# Learned estimates of DFT results for possibly hypothetical materials

With ML-r²SCAN+rVV10, we obtain for the (010) face of Co₂BeSiAs₃P₃ [Ccc2] an ionization potential of 5.20 eV. With ML-DFT-r2SCAN, we obtain for the (10-1) surface of Pb2(C2O4)Cl2 [C2/m] an ionization potential of 6.80 eV.